Output of a DFT surrogate for known or invented materials (not simulated directly):

We ran ML-r²SCAN on monoclinic CoPt3B in #12 and found that its predicted band gap is 0.00 eV.

We ran ML-r²SCAN on monoclinic Ag8Sn3 in #12 and found that its predicted band gap is 0.00 eV.

We ran ML-r²SCAN on rhombohedral Sr7Sb4O17 in #166 and found that its predicted band gap is 2.82 eV.

When AgPd(BF4)F2 in P1 is calculated with ML-r²SCAN, the predicted band gap is 1.31 eV.

When Ge6B7C5 in P-62m is calculated with ML-GGA-PBEsol, the predicted band gap is 0.00 eV.

We ran ML-r²SCAN on trigonal Mn2Fe2B2Pd5Pt5 in #156 and found that its predicted band gap is 0.00 eV.

We ran ML-r2SCAN+rVV10 on rhombohedral Zn2ScTe4 in #166 and found that its predicted band gap is 0.00 eV.

When tetragonal Pt3GaSn2 in #123 is calculated with ML-r²SCAN, the predicted band gap is 0.00 eV.

When ScAu3O6 in C2/m is calculated with ML-r²SCAN, the predicted band gap is 1.22 eV.

When La2Y3Sc in C2/c is calculated with ML-r²SCAN, the predicted band gap is 0.00 eV.

When hexagonal Y3TaGa3P2 in #189 is calculated with ML-r²SCAN, the predicted band gap is 0.00 eV.

We ran ML-r²SCAN on NbWS4 in Pmmn and found that its predicted band gap is 0.00 eV.

When rhombohedral AlAg27Ge5 in #146 is calculated with ML-r²SCAN, the predicted band gap is 0.00 eV.

When tetragonal V2RuLa in #123 is calculated with ML-r²SCAN, the predicted band gap is 0.00 eV.

We ran ML-r²SCAN on triclinic Sc17NbSn3N36 in #1 and found that its predicted band gap is 0.91 eV.

We ran ML-r²SCAN on alpha-La2WO6 and found that its predicted band gap is 3.31 eV.